Approximate values from a learned model for materials that may not exist (not first-principles results):

ML-DFT-r2SCAN run on Na2Ti(PO4)2 (P-3) finished: distance to the next conduction band = 0.02 eV
ML-DFT-r2SCAN run on LaAl5 (Cmmm) finished: states at the Fermi level = 0.419 per eV per atom